At the ML-r2SCAN+rVV10 level, tetragonal Hg3 Ni1 Se4 [P4/mmm, #123] shows a Debye temperature from the mean phonon frequency of 198 K. At the ML-r²SCAN level, tetragonal La1 Pd2 Ta1 [P4/mmm, #123] shows a cohesive energy Ec including the spin-orbit interaction of 5.39 eV per atom. According to ML-r²SCAN, orthorhombic Ga5 Ni6 Sm1 [Immm, #71] has a luminous transmittance of a 10 nm thick film of 31.8 %. At the ML-r2SCAN+rVV10 level, monoclinic C15H14O5 [P21, #4] shows a first-order pressure coefficient of the electronic gap of -105 meV/GPa.